Machine-learning estimates, not calculations

Compound & Method & Remark & Work of separation [J/m²] \\
\hline
Nb$_4$O$_5$(201) [P4$_2$/nmc] on top of strontium nitride bromide (0001) [R-3m] & surrogate r²SCAN+rVV10 & this method failed a lab check: work of separation & 0.45 \\
scandium(0001)–B-terminated ditungsten boride (001) interface & surrogate r²SCAN+rVV10 & this method has passed no lab check, and failed one on pairs that react & 4.21 \\
MgCu$_2$(110) [Fd-3m] on top of magnesium bromide (0001) [P-3m1] & surrogate r²SCAN+rVV10 & this method failed a lab check: work of separation & 0.38 \\
lanthanum tristannide (110) [Pm-3m] on top of dicobalt silicide (100) [Pnma] & surrogate r²SCAN+rVV10 & - & 3.09 \\
TbHg(111) [Pm-3m] on top of lanthanum(0001) [P6$_3$/mmc] & surrogate r²SCAN+rVV10 & - & 2.11 \\
dicobalt boride (101) [I4/mcm] on top of digallium pentatelluride (101) [I4/m] & surrogate r²SCAN+rVV10 & this method failed a lab check: work of separation & 2.14 \\
rhodium(110) [Fm-3m] on top of GaO$_2$H(100) [Pnma] & surrogate r²SCAN+rVV10 & this method failed a lab check: work of separation & 0.85 \\
YCu$_5$(10-10) [P6/mmm] on top of Ca$_3$BN$_3$(110) [P4/mmm] & surrogate r²SCAN+rVV10 & this method failed a lab check: work of separation & 1.79 \\
TiAlN$_2$(110) [P4/mmm] [rock salt (100)] on top of ruthenium(10-11) [P6$_3$/mmc] & surrogate r²SCAN+rVV10 & - & 3.17 \\
trinickel diselenide (01-12) [R32] on top of zinc telluride (110) [F-43m] & surrogate r²SCAN+rVV10 & this method failed a lab check: work of separation & 0.98 \\
strontium disulfide (112) [I4/mcm] on top of copper aluminum oxide (01-12) [R-3m] & surrogate r²SCAN+rVV10 & - & 1.37 \\
indium germanate (110) [C2/m] on top of strontium zinc oxide (100) [Pnma] & surrogate r²SCAN+rVV10 & - & 1.21 \\
holmium monosulfide (100) [Fm-3m] on top of MgB$_9$N(0001) [R-3m] & surrogate r²SCAN+rVV10 & this method failed a lab check: work of separation & 1.52 \\
titanium monoselenide (10-10) [P6$_3$/mmc] on top of beryllium(0001) [P6$_3$/mmc] & surrogate r²SCAN+rVV10 & - & 1.15 \\
tungsten mononitride (10-10) [P-6m2] on top of palladium(100) [Fm-3m] & surrogate r²SCAN+rVV10 & - & 2.2 \\
BaPd(010) [Cmcm] on top of cobalt(111) [Fm-3m] & surrogate r²SCAN+rVV10 & - & 1.7 \\
Ti$_3$O(10-10) [P-31c] on top of lead metaantimonate (11-20) [P-31m] & surrogate r²SCAN+rVV10 & this method failed a lab check: work of separation & 4.68 \\
Li(110) on Ga2O3(100) (β-gallia structure) & surrogate r²SCAN+rVV10 & this method failed a lab check: a work of adhesion's change between two substrates & 1.5 \\
Pd$_7$Se$_4$(010) [P2$_1$2$_1$2] on top of GeAsSe(001) [Pnna] & surrogate r²SCAN+rVV10 & this method failed a lab check: work of separation & 0.89 \\
Ti$_2$AlN(0001) [P6$_3$/mmc] on top of NbRh$_3$(100) [Pm-3m] & surrogate r²SCAN+rVV10 & - & 5.73 \\
iridium(100) [Fm-3m] on top of indium monoselenide (0001) [R3m] & surrogate r²SCAN+rVV10 & this method failed a lab check: work of separation & 1.47 \\
Pt(001) on Ni2Si(100) (Co2Si structure) & surrogate r²SCAN+rVV10 & this method has passed no lab check, and failed one on pairs that react & 4.13 \\
HoHg(111) [Pm-3m] on top of Ba$_5$Sb$_4$(201) [Cmce] & surrogate r²SCAN+rVV10 & this method failed a lab check: work of separation & 1.54 \\
hafnium nitride (100) [Fm-3m] on top of scandium trialuminide (100) [Pm-3m] & surrogate r²SCAN+rVV10 & - & 1.95 \\
tungsten disulfide (0001) [P6$_3$/mmc] on top of strontium metaantimonate (11-20) [P-31m] & surrogate r²SCAN+rVV10 & - & 0.36 \\
strontium chloride (111) [Fm-3m] on top of HoNiSb(110) [F-43m] & surrogate r²SCAN+rVV10 & - & 0.6 \\
carbon(0001) [P6$_3$/mmc] on top of Pm(0001) [P6$_3$/mmc] & surrogate r²SCAN+rVV10 & - & 0.49 \\
BaMoO$_3$(100) [Pm-3m] on top of silver chloride (100) [Fm-3m] & surrogate r²SCAN+rVV10 & this method failed a lab check: work of separation & 1.25 \\
cobalt(111) [Fm-3m] on top of palladium sulfide (001) [P4$_2$/m] & surrogate r²SCAN+rVV10 & this method failed a lab check: work of separation & 2.6 \\
TiAl(101) on B-ended YB2(0001) (aluminium diboride structure) & surrogate r²SCAN+rVV10 & this method has passed no lab check, and failed one on pairs that react & 5.78 \\
CoPt(100) [P4/mmm] on top of indium(101) [I4/mmm] & surrogate r²SCAN+rVV10 & - & 2.9 \\
ditungsten carbide (010) [Pbcn] on top of yttrium dodecaboride (111) [Fm-3m] & surrogate r²SCAN+rVV10 & - & 5.46 \\